Thanks — so K3YV2S8 has an ML-estimated highest phonon frequency ω_max of 515 cm^-1, right?